# Values estimated by a neural network for materials that may not exist (not first-principles results)

Ba5Sb3Cl (space group I4/mcm); ML-r2SCAN+rVV10; average phonon frequency: 85 cm^-1